formula & space group & functional & remark & result \\
\hline
AlInCdGeN₄ & #7 & ML-r2SCAN+rVV10 & - & electron effective mass 0.202 mₑ \\
MoNbGaO₇ & #146 & ML-r2SCAN+rVV10 & - & electron effective mass 2.9 mₑ \\
R-3m BaTiF6(01-12) on P2/c ZnWO4(010) & - & ML-r2SCAN+rVV10 with HSE06 band edges & - & Ev(BaTiF₆) - Ev(ZnWO₄) -2.38 eV \\
amorphous Si65Al24Ta11 oxynitride with 35% N & - & ML-r2SCAN & a learned potential made the glass & energy of formation (E_form) -2.21 eV atom⁻¹ \\
hexagonal Pd₂Si(0001) on a X₁-La₂SiO₅(100) substrate & - & ML-r2SCAN+rVV10 & this method failed a lab check & work of separation W_sep 1.19 J/m2 \\
VOF3 & R-3 & ML-r2SCAN & - & shear modulus G 8.7 GPa \\
1L HfS₂/Rh(111) interface & - & ML-r2SCAN+rVV10 with HSE06 band edges & this method failed a lab check & electron barrier height 0.55 eV \\
Al₃Sc(111)/corundum-type Al₂O₃(112̄0) interface & - & ML-r2SCAN+rVV10 with HSE06 band edges & - & electron barrier height 2.88 eV \\